Q: What does ML-r²SCAN give for an Au3In/SiGe(100) Schottky junction?
A: The γ_int is 0.44 J/m2.

Task: estimate the ML-r²SCAN result for a Rh2Sn/AlSb(001) Schottky junction.
Answer: γ_int -0.02 J/m2